Output of a DFT surrogate for possibly hypothetical materials (not calculations)

ML-r²SCAN+rVV10 run on sodium tetrachlorobismuthate (C2/c), (100) slab finished: surface energy = 0.19 J m⁻²
ML-r2SCAN meta-GGA run on glassy Mg0.4Si0.4Ba0.2O0.98N0.28 (remark: a learned potential made the glass) finished: estimated bandgap with tail states = 3.01 eV
an ML model of a learned potential run on glassy Te36As30Ge17Ga11Se6 finished: mass per unit volume = 5.06 g/cm^3
ML-r²SCAN+rVV10 run on Pd2PtZn2 (Cmmm), (151) slab finished: surface energy = 1.83 J m⁻²
ML-r²SCANh run on Lu17Fe6SbO36 (P1) finished: estimated Eg = 2.22 eV
an ML model of a dielectric-dependent hybrid + spin-orbit coupling run on Ba0.5Ca0.5Zr0.75Sn0.25O3/K0.5Na0.5TaO3 on BaTiO3(001) (remark: this method failed a lab check) finished: hole barrier from the first layer into the second layer = -0.35 eV
ML-HSE06 hybrid DFT run on beta-barium hexafluorozirconate, (110) slab, from the bulk band edges finished: ionization potential (IP) = 10.07 eV
ML-r2SCAN meta-GGA run on Cr2Mn2C3 (P63/mmc), (10-12) slab finished: surface energy = 2.66 J m⁻²
ML-r2SCAN meta-GGA run on BaGeO2 (Pbcm), at 300 K finished: lattice thermal conductivity without isotope scattering = 3.4 W/(m K)
ML-r²SCAN+rVV10 run on antimony trichloride (R-3m) finished: B0 = 12.3 GPa
ML-r²SCAN+U and HSE06 run on AgCu3F7 (C2/m) finished: low-frequency dielectric constant = 7.1
ML-r²SCAN+rVV10 run on glassy ZrO2-doped Al2O3 (16.5 mol% ZrO2) (remark: a learned potential made the glass) finished: E-modulus = 160 GPa
ML-r2SCAN meta-GGA run on ScNiZnAl (F-43m) finished: plasma frequency ωp = 4.32 eV
ML-r²SCAN+rVV10 run on Cs2LiRhBr6 (P-3m1) finished: rigidity modulus = 8.7 GPa
ML-r²SCAN+rVV10 with HSE06 band edges run on film of Pnma Li3PO4(100) on Fm-3m NaF(100) finished: hole barrier from the film into the substrate = 1.65 eV
ML-r2SCAN meta-GGA run on Ta4GaC2As (P-6m2), Ta and C on each other's sites, charge: 0 finished: formation energy of a close antisite pair = 7.92 eV